Formula  Space group  Case  Functional  Remark  Result
RbBSe3  #14  Sb_Se center  ML-HSE06  further charges may be stable  (+1/0) charge transition level below the CBM 1.87 eV
BaCaMgF6  #74  -  ML-r2SCAN  -  bandgap pressure coefficient αP 69 meV/GPa
Li4PbO4  P21/c  (101) surface, from the bulk band edges  ML-r2SCAN+rVV10  -  EA 3.92 eV
Ca6Sn2PtAu3  #12  -  ML-r2SCAN  -  DOS at the Fermi level (SOC included) 0.396 per eV per atom
ZrMgN2  #122  -  ML-r2SCAN  -  density ρ 4.15 g/cc
Ta13Mn3Nb2BiSb6  #140  -  ML-r2SCAN  -  Debye characteristic temperature 292 K
Ti2Pd2GaSb  I-42d  at 300 K  ML-r2SCAN  -  lattice thermal conductivity κl in the c direction 12.7 W m-1 K-1
SrBi2O4  #12  -  ML-r2SCAN+rVV10  -  elastic constant C66 20.5 GPa
Y2RuGa2  #12  -  ML-r2SCAN  -  ε2^inter(2 eV) 17.1
MgNb4GeO12  P1  -  ML-r2SCAN+U  -  m*_DOS,h 6.7 m0
Pd3S8  P-1  -  ML-r2SCAN  -  transverse acoustic velocity 2.09 km/s
Zn12FeCoNi4  #12  -  ML-r2SCAN  -  current spin polarization 44 %
C9H4N2O4In  P21/c  -  ML-r2SCAN + SOC  -  CB spin-splitting coefficient α 0.0000 eV Å
CaAu2Cr2  I4/mmm  -  ML-r2SCAN  -  speed of sound (longitudinal) 3.68 km/s
MgSn(GaO3)2  #148  -  ML-r2SCAN  -  specific heat cv at 298 K 0.492 J/(g K)
KLaS2  R-3m  -  ML-r2SCAN+rVV10  -  F_vib(50 K) 28.8 meV/atom
HgTi(PO4)2  C2/m  -  ML-r2SCAN  -  ΔE(VB1–VB2) 0.207 eV
Cs2Be2S3  #15  H_i center, in the growth that favours it most  ML-r2SCAN+rVV10 with HSE06 band edges  further charges may be stable  energy of formation for net charge +1 with the electron chemical potential at the VBM -0.12 eV
Pd5CdSe  #123  -  ML-r2SCAN  -  reflectivity for light of wavelength 450 nm 55.9 %
tetragonal Ba4As2O(001)/tetragonal CuGaS2(103), lattice match 2  -  -  ML-r2SCAN+rVV10  -  interface dipole potential step ΔV -1.97 eV
a-P11Te28Se61  -  -  ML-r2SCAN+rVV10  a learned potential made the glass  mean bond length ⟨d⟩ 2.480 Å
Sc7Rh2Te2  #44  -  ML-r2SCAN  -  reflectivity for light of wavelength 633 nm 43.7 %
AuPtCr2  #47  -  ML-r2SCAN  -  product of electrical resistivity ρ and carrier mean free path λ 15.9 ×10⁻¹⁶ Ω m²
Rb2SnSeO6  R3  at 300 K  ML-r2SCAN  -  lattice heat diffusivity 1.77 mm²/s
Cs2KMn(CN)6  #14  -  ML-r2SCAN  -  F_vib(50 K) 87.0 meV/atom
Y6TaO12  #148  -  ML-r2SCAN  -  B/G 2.15
Gd7V8ReO32  #1  -  ML-HSEsol  -  E(lowest non-FM order) − E(FM) -1 meV per magnetic atom
KMo4Pt14S8  #7  -  ML-r2SCAN+rVV10  -  DOS(EF) 0.403 per eV per atom
Sr2Cu2Sn  Immm  -  ML-r2SCAN  -  ε2^inter(2 eV) 16.3
Ra18Be3ZnNi6Ru4N8  #139  -  ML-r2SCAN  -  abs. cross section per particle volume (small sphere in water, 400–700 nm) 21.1 μm²/μm³
cubic CrN(100)/cubic Mg2Ge(111)  -  -  ML-r2SCAN+rVV10  -  interface dipole potential step ΔV 0.76 eV
Ca5Te2Se2O  R3m  -  ML-r2SCAN+rVV10  -  F_vib(1000 K) -412 meV/atom